Machine-learning estimates, not calculations

| Formula | Functional | Remark | Work of separation W$_{sep}$ [J m⁻²] |
|---|---|---|---|
| V(100) with a ScTe(10-11) overlayer | ML-predicted r2SCAN+rVV10 | - | 2.69 |
| Ba$_{2}$In$_{2}$O$_{5}$(100) with a V$_{2}$MoO$_{8}$(010) overlayer | ML-predicted r2SCAN+rVV10 | - | 2.1 |
| Cu(110) with a Zr$_{2}$Si(101) overlayer | ML-predicted r2SCAN+rVV10 | - | 3.27 |
| AgAuF$_{4}$(100) with a PtGe(001) overlayer | ML-predicted r2SCAN+rVV10 | this method failed a lab check: work of separation | 1.98 |
| Si(100) with a V$_{2}$B$_{3}$(010) overlayer | ML-predicted r2SCAN+rVV10 | this method failed a lab check: work of separation | 3.68 |
| ThO$_{2}$(111) with a K$_{2}$SnCl$_{6}$(110) overlayer | ML-predicted r2SCAN+rVV10 | - | 0.33 |
| K$_{2}$Se$_{3}$(010) with a hexagonal Co(10-10) overlayer | ML-predicted r2SCAN+rVV10 | this method failed a lab check: work of separation | 2.04 |
| Pnnm Ti2Se(100) on F-43m InP(110) | ML-predicted r2SCAN+rVV10 | this method failed a lab check: work of separation | 2.13 |
| Cu$_{2}$O(110) with an AgGaSe$_{2}$(101) overlayer | ML-predicted r2SCAN+rVV10 | - | 1.01 |
| LaOBr(001) with a PrN(100) overlayer | ML-predicted r2SCAN+rVV10 | - | 0.34 |
| Bi$_{4}$Te$_{3}$(10-14) with a Sn(100) overlayer | ML-predicted r2SCAN+rVV10 | this method failed a lab check: work of separation | 0.71 |
| YAlO$_{3}$(110) with a TiRu(100) overlayer | ML-predicted r2SCAN+rVV10 | this method failed a lab check: work of separation | 2.12 |
| K$_{2}$UO$_{4}$(001) with a VRh$_{3}$(100) overlayer | ML-predicted r2SCAN+rVV10 | this method failed a lab check: work of separation | 0.85 |
| HfO$_{2}$(011) [Pbca] with a Pt(111) overlayer | ML-predicted r2SCAN+rVV10 | this method failed a lab check: work of separation | 1.58 |
| MgCN$_{2}$(01-12) with an InTaO$_{4}$(010) overlayer | ML-predicted r2SCAN+rVV10 | - | 1.17 |
| N-terminated Ti$_{3}$AlN(001) (antiperovskite type) with a Re(0001) overlayer | ML-predicted r2SCAN+rVV10 | this method has passed no lab check, and failed one on pairs that react | 4.1 |
| LaRu$_{2}$(100) with a ScSb(100) overlayer | ML-predicted r2SCAN+rVV10 | - | 1.99 |
| RbAgO(101) with a Pd$_{16}$S$_{7}$(110) overlayer | ML-predicted r2SCAN+rVV10 | this method failed a lab check: work of separation | 0.69 |
| ScGe(010) with a Re(0001) overlayer | ML-predicted r2SCAN+rVV10 | - | 3.07 |
| SnO$_{2}$(100) with a ScPt(110) overlayer | ML-predicted r2SCAN+rVV10 | this method failed a lab check: work of separation | 3.36 |
| TeO$_{2}$(110) with a BiO$_{2}$(111) overlayer | ML-predicted r2SCAN+rVV10 | - | 1.06 |
| YAlO$_{3}$(010) (orthorhombic perovskite type) with a NiAl(110) overlayer | ML-predicted r2SCAN+rVV10 | this method failed a lab check: a work of adhesion's change between two substrates | 2.04 |
| Ti$_{5}$Si$_{4}$(100) with an AuSn$_{4}$(001) overlayer | ML-predicted r2SCAN+rVV10 | - | 2.02 |
| I41md NbP(101) on Pm-3m ScAl3(110) | ML-predicted r2SCAN+rVV10 | - | 2.61 |